Estimates for ideal, clean interfaces

Compound & Theory & Remark & Result \\
\hline
Pt₅Se₄(001)/Ta₂AlC(0001) interface & estimated r2SCAN+rVV10 & - & work of separation per unit area 3.12 J m-2 \\
Im-3m W(100) on Fm-3m Pb(111) & estimated r2SCAN+rVV10 & - & work of separation per unit area 2.79 J m-2 \\
W₅Si₃(110)/Fe₂B(101) interface & estimated r2SCAN+rVV10 & - & work of separation per unit area 4.91 J m-2 \\
P4/mmm BaNb4O6(001) on Fd-3m C(100) & estimated r2SCAN+rVV10 & this method failed a lab check: work of separation & work of separation per unit area 3.26 J m-2 \\
R-3m B6As(0001) on P63/mmc Sc2O2S(0001) & estimated r2SCAN+rVV10 & - & work of separation per unit area 2.08 J m-2 \\
K₂Se₃(110)/MgF₂(110) interface & estimated r2SCAN+rVV10 & - & work of separation per unit area 0.47 J m-2 \\
Hf(0001) coating on anti-CdI2-type Nb₂C(011̄2) & estimated r2SCAN+rVV10 & this method has passed no lab check, and failed one on pairs that react & interface separation energy 3.77 J m-2 \\
P63/mmc Pm(0001) on P63/mmc Ho(0001) & estimated r2SCAN+rVV10 & - & work of separation per unit area 2.28 J m-2 \\
AlSb(110)/RbSmO₂(101̄4) interface & estimated r2SCAN+rVV10 & - & work of separation per unit area 0.72 J m-2 \\
TiSi₂(111) (Fddd)/NdRhO₃(001) interface & estimated r2SCAN+rVV10 & this method failed a lab check: work of separation & work of separation per unit area 2.86 J m-2 \\
Pt(001) coating on Mn5Si3-type Ti₅Si₃(101̄0) & estimated r2SCAN+rVV10 & this method has passed no lab check, and failed one on pairs that react & interface separation energy 5.48 J m-2 \\
Ta(100)/TiSi(001) interface & estimated r2SCAN+rVV10 & - & work of separation per unit area 3.98 J m-2 \\
Fm-3m Ni(100) on I4/mmm Sr2ZnN2(001) & estimated r2SCAN+rVV10 & this method failed a lab check: work of separation & work of separation per unit area 1.16 J m-2 \\
HfGe₂(010)/VTc(110) interface & estimated r2SCAN+rVV10 & - & work of separation per unit area 3.95 J m-2 \\
Im-3m Ta(100) on Fd-3m Ge(100) & estimated r2SCAN+rVV10 & this method failed a lab check: work of separation & work of separation per unit area 3.38 J m-2 \\
SrMnO₃(110)/Mg₂Si(110) interface & estimated r2SCAN+rVV10 & - & work of separation per unit area 2.03 J m-2 \\
Ca(100)/AlTi₄N₃(0001) interface & estimated r2SCAN+rVV10 & - & work of separation per unit area 2.15 J m-2 \\
Cs₂PtCl₆(111)/InN(0001)B interface & estimated r2SCAN+rVV10 & - & work of separation per unit area 0.71 J m-2 \\
Y₄C₅(110)/Mn₂Au(001) interface & estimated r2SCAN+rVV10 & - & work of separation per unit area 2.37 J m-2 \\
PtSi(101)/CaCd₂Sb₂(101̄1) interface & estimated r2SCAN+rVV10 & this method failed a lab check: work of separation & work of separation per unit area 1.31 J m-2 \\
Pm-3m ZrIr3(100) on Fm-3m Co2MnSi(211) & estimated r2SCAN+rVV10 & - & work of separation per unit area 4.86 J m-2 \\
Rb₂HgO₂(001)/BaSe(100) interface & estimated r2SCAN+rVV10 & - & work of separation per unit area 0.22 J m-2 \\
Tl(101̄1)/BeSiN₂(010) interface & estimated r2SCAN+rVV10 & this method failed a lab check: work of separation & work of separation per unit area 0.77 J m-2 \\
Nb₅N₆(0001)/c-BN(111)A interface & estimated r2SCAN+rVV10 & this method failed a lab check: work of separation & work of separation per unit area 3.69 J m-2 \\
WB(001)/K₃AuO(110) interface & estimated r2SCAN+rVV10 & this method failed a lab check: work of separation & work of separation per unit area 0.64 J m-2 \\
ThO₂(110)/TbNiSb(110) interface & estimated r2SCAN+rVV10 & - & work of separation per unit area 1.27 J m-2 \\
TiSe(101̄0)/PbBrF(001) interface & estimated r2SCAN+rVV10 & this method failed a lab check: work of separation & work of separation per unit area 0.19 J m-2 \\
Cu(100)/LuRh₂(111) interface & estimated r2SCAN+rVV10 & - & work of separation per unit area 3.66 J m-2 \\
Ce(001) on Ta-ended Ta2B(001) (CuAl2 structure) & estimated r2SCAN+rVV10 & this method has passed no lab check, and failed one on pairs that react & interface separation energy 3.02 J m-2 \\
Pmmn Ag3Sn(001) on Pm-3m SrTiO3(100) & estimated r2SCAN+rVV10 & this method failed a lab check: work of separation & work of separation per unit area 0.75 J m-2 \\
Al(001) on NbN(001) (rock salt structure) & estimated r2SCAN+rVV10 & this method has passed no lab check, and failed one on pairs that react & interface separation energy 1.69 J m-2 \\
Y₂BiO₂(103)/WSi₂(110) interface & estimated r2SCAN+rVV10 & - & work of separation per unit area 1.68 J m-2 \\